WMgYNaO6 (P21, monoclinic) by ML-hybrid DFT (HSE06) → electronic contribution to the dielectric constant 3.8